ML-r2SCAN with HSE06's shift predicts that amorphous As18P53S19Te10 (remark: a learned potential made the glass; this method failed a lab check) has an estimated E_Tauc of 1.1 eV.

ML-r2SCAN+rVV10 with HSE06 band edges gives Ta (110) on top of BaF2 (111) a Schottky barrier Φn of 2.4 eV.

ML-r2SCAN+rVV10 predicts that Ca4Ti3Nb4Sn2O22 (space group Cmce) has a K0 of 122 GPa.

ML-r2SCAN+rVV10 with HSE06 band edges predicts that fcc Rh (111)/tetragonal AlInAs2 (100) [zincblende (110)] (remark: this method failed a lab check) has a Schottky barrier Φn of 0.4 eV.

ML-r²SCAN predicts that monoclinic Al5As3Te3 (space group Cm) has a modulus of elasticity in shear of 31 GPa.

ML-r²SCAN predicts that a neutral missing Lu atom (VLu) in orthorhombic In2Ir2Lu (space group Cmmm) (lutetium-rich environment) has a ΔEf of 4.2 eV.

ML-r²SCAN predicts that monoclinic Ni3SiTm4 (space group Pm) has a K0 of 90 GPa.

ML-HSE gives CoSbO4 (space group I41md) an estimated energy band gap of 2.8 eV.

ML-r²SCAN predicts that a-SiO2 with a crystalline PtCo overlayer (remark: a learned potential made the glass; this method failed a lab check) has an effective work function of the metal on the dielectric of 4.9 eV.

ML-r2SCAN+rVV10 predicts that Be(0001) on B-ended ZrB2(0001) (aluminium diboride structure) (remark: this method failed a lab check) has an interfacial work of separation of 4.0 J m⁻².

ML-r²SCAN gives cubic ordered Ba0.125Sr0.875SnF6 (space group Fm-3m) an E_f of -3.3 eV/atom.

ML-r²SCAN gives the (101) surface of Sr2GeO4 (space group Fddd) a γ_surf of 0.8 J m⁻².

ML-r²SCAN predicts that a-HfO2 with a largely disordered MgV overlayer, with 2 O/nm² at the interface (remark: a learned potential made the glass; this method failed a lab check) has an effective work function of the metal on the dielectric of 3.4 eV.

ML-r²SCAN predicts that LiAgO3 (space group Imma) has a modulus of elasticity in shear of 33 GPa.

ML-r2SCAN+rVV10 gives the ML BiOI/Ta (111) interface a Wad (unrelaxed) of 1.0 J m⁻².

ML-r2SCAN with HSE06 band edges gives Cr substituting for Ti (CrTi) in monoclinic Al4O8Ti (space group C2/m) (remark: further charges may be stable) a (0/-) CTL above the VBM of 2.5 eV.